Machine-learning estimates, not calculations

Task: estimate the surrogate HSE06 result for a pair made of Se at a substitutional site and a vanadium interstitial in diamond cubic elemental silicon.
Answer: E_bind for neutral defects (positive if bound) 1.23 eV

Task: estimate the ML-predicted HSE06 result for the nearest-neighbour pair of Mg substituting for Ga and Mg substituting for Ga in cubic GaAs (remark: shallow levels aren't counted).
Answer: -1/-2 level, VBM-referenced 0.27 eV